According to ML-r²SCAN+rVV10 with HSE06 band edges, monolayer PdS2 on IrO2(110) (remark: this method failed a lab check) has a Schottky barrier Φn of 1.1 eV.
At the ML-HSE06 level, N on Ce's site in CeMgZr3N6 (R3m) (remark: further charges may be stable) shows an ε(0/+1) − Ev of 1.0 eV.
At the ML-r²SCAN level, PtCuSb4 (Pmm2) shows a free-carrier plasma frequency of 4.5 eV.
At the ML-r²SCAN level, Mo6ReIr (Pm-3) shows a modulus of elasticity in shear of 127 GPa.